# Values estimated by a neural network for possibly hypothetical materials

CsIn2Ga3Te8 (space group I-4m2); ML-G0W0 with spin-orbit coupling; estimated E_g 1.51 eV
B2Zn2O5 on a GaN substrate; ML-r2SCAN with hybrid band edges (remark: a learned potential made the glass; this method failed a lab check); conduction band offset (barrier for electrons) 1.82 eV
(20-21) trigonal TlSnSbO6 surface (space group No. 149); ML-r²SCAN; surface energy 1.20 J m⁻²
tetragonal CuBeO2 (space group No. 131); ML-HSE; ε_∞ 4.06
orthorhombic ScAsS3 (space group No. 62); ML-r²SCAN (remark: without LO-TO splitting); highest Γ-point phonon frequency 387 cm^-1
β-AlGaO3/β-Al0.25In0.25Ga1.5O3 on β-AlGaO3(001); an ML model of a dielectric-dependent hybrid with spin–orbit coupling (remark: this method failed a lab check); E_v(first layer) - E_v(second layer) -0.19 eV
PbHfxSn1−xO3 (x = 0.75)/K0.5Na0.5Nb0.5Sb0.5O3 grown on Ba0.5Pb0.5Sn0.5Ti0.5O3(001); an ML model of a dielectric-dependent hybrid with spin–orbit coupling (remark: this method failed a lab check); E_c(second layer) - E_c(first layer) -0.12 eV
(11-20) hexagonal Pb4O2SBr2 surface (space group No. 173), from the bulk band edges; ML-HSE; IP 5.75 eV
monoclinic Gd3Si2O6Cl5 (space group No. 12); ML-HSE; ε_∞ 3.03
RuSb on InAlAs2(001); ML-r²SCAN; specific interfacial energy 0.79 J m⁻²
P42/mnm MgF2(110) on P3221 SiO2(10-10); ML-r2SCAN+rVV10 (remark: this method failed a lab check); ideal work of separation 1.93 J m⁻²
O impurity in Ni at T = 850 K; ML-r²SCAN; GB segregation free energy -1.27 eV
Ag16MgBe7Si8S32 (space group Cm); ML-r2SCANh; formation enthalpy -0.70 eV per atom
In0.6875Al0.25Ga0.0625P/MgSe1−xTex (x = 0.75) grown on MgSe0.25Te0.75(110); ML-HSE06 with spin–orbit coupling (remark: this method failed a lab check); E_v(first layer) - E_v(second layer) 0.72 eV
tetragonal Ca4InBiS4 (space group No. 87); ML-r²SCAN; bulk modulus K 52 GPa
monoclinic H22C16Br9N9O10 (space group No. 4); ML-r2SCAN+U; estimated E_g 2.99 eV